{"formula": "Al3ZnCd2Sb3Te3", "sg": "P-43m", "xc": "ML-hybrid DFT (HSE06)", "predicted bandgap [eV]": 1.80}
{"formula": "InLiZn2O4", "sg": "R-3m", "xc": "ML-hybrid DFT (HSE06)", "predicted bandgap [eV]": 3.13}
{"formula": "SbP2O6F2", "sg": "P-3", "xc": "ML-hybrid DFT (HSE06)", "predicted bandgap [eV]": 1.39}
{"formula": "Sr2ScTlBi2O8", "sg": "P1", "xc": "ML-hybrid DFT (HSE06)", "predicted bandgap [eV]": 2.75}
{"formula": "C8H10Li4O13", "sg": "C2221", "xc": "ML-hybrid DFT (HSE06)", "predicted bandgap [eV]": 6.40}
{"formula": "Th3Bi2O2", "sg": "I4/mmm", "xc": "ML-hybrid DFT (HSE06)", "predicted bandgap [eV]": 0.00}
{"formula": "Rb4SrSb2", "sg": "R-3m", "xc": "ML-HSE06+D3", "predicted bandgap [eV]": 1.09}
{"formula": "C10H12NiN2O6S", "sg": "C2/c", "xc": "ML-hybrid DFT (HSE06)", "predicted bandgap [eV]": 4.05}
{"formula": "ScPoI", "sg": "Pmmn", "xc": "ML-hybrid DFT (HSE06)", "predicted bandgap [eV]": 0.93}
{"formula": "Rb2Li2ThTe4", "sg": "C2/m", "xc": "ML-hybrid DFT (HSE06)", "predicted bandgap [eV]": 2.10}
{"formula": "LiInS2", "sg": "I-42d", "xc": "ML-G0W0 with spin-orbit coupling", "predicted bandgap [eV]": 3.80}
{"formula": "Zn2TeO5", "sg": "Cmcm", "xc": "ML-hybrid DFT (HSE06)", "predicted bandgap [eV]": 2.99}
{"formula": "Cs2UI5Cl", "sg": "R32", "xc": "ML-hybrid DFT (HSE06)", "predicted bandgap [eV]": 2.69}
{"formula": "Cu3TaTe4", "sg": "P-42m", "xc": "ML-hybrid DFT (HSE06)", "predicted bandgap [eV]": 1.62}
{"formula": "BaGe2O5", "sg": "Cmce", "xc": "ML-hybrid DFT (HSE06)", "predicted bandgap [eV]": 3.91}
{"formula": "Cs2KTlCl4", "sg": "P2/m", "xc": "ML-hybrid DFT (HSE06)", "predicted bandgap [eV]": 4.93}
{"formula": "BiTeAt", "sg": "P3m1", "xc": "ML-hybrid DFT (HSE06)", "predicted bandgap [eV]": 1.33}
{"formula": "Sr2FeAl3Se8", "sg": "P21", "xc": "ML-hybrid DFT (HSE06)", "predicted bandgap [eV]": 2.26}
{"formula": "Ag3InF6", "sg": "C2/m", "xc": "ML-hybrid DFT (HSE06)", "predicted bandgap [eV]": 2.61}
{"formula": "HgB2Se4", "sg": "Fd-3m", "xc": "ML-hybrid DFT (HSE06)", "predicted bandgap [eV]": 1.42}
{"formula": "Mn5Mo4H30Se6S5O30", "sg": "Cm", "xc": "ML-hybrid DFT (HSE06)", "predicted bandgap [eV]": 2.18}
{"formula": "Sr2SnSeS3", "sg": "Ama2", "xc": "ML-DD-r2SCANH with spin-orbit coupling", "predicted bandgap [eV]": 3.99}
{"formula": "AsSe7", "sg": "Pm", "xc": "ML-hybrid DFT (HSE06)", "predicted bandgap [eV]": 1.13}
{"formula": "TlIn4Br5", "sg": "C2/c", "xc": "ML-hybrid DFT (HSE06)", "predicted bandgap [eV]": 1.79}
{"formula": "Y2Mg2W2SeO10", "sg": "P-1", "xc": "ML-hybrid DFT (HSE06)", "predicted bandgap [eV]": 2.83}
{"formula": "SrHf2Sc2AlP", "sg": "Cm", "xc": "ML-hybrid DFT (HSE06)", "predicted bandgap [eV]": 0.00}
{"formula": "Y3CrO5(OH)3", "sg": "P21/m", "xc": "ML-hybrid DFT (HSE06)", "predicted bandgap [eV]": 2.89}
{"formula": "Na3Sc(BO3)2", "sg": "P21/c", "xc": "ML-hybrid DFT (HSE06)", "predicted bandgap [eV]": 5.67}
{"formula": "Li9La2As5", "sg": "P63mc", "xc": "ML-hybrid DFT (HSE06)", "predicted bandgap [eV]": 1.19}
{"formula": "K2SrF4", "sg": "Pnma", "xc": "ML-hybrid DFT (HSE06)", "predicted bandgap [eV]": 8.42}
{"formula": "C6H14CuN4O12", "sg": "P-1", "xc": "ML-hybrid DFT (HSE06)", "predicted bandgap [eV]": 4.17}
{"formula": "Zn7CdAl8O8N8", "sg": "P1", "xc": "ML-hybrid DFT (HSE06)", "predicted bandgap [eV]": 3.25}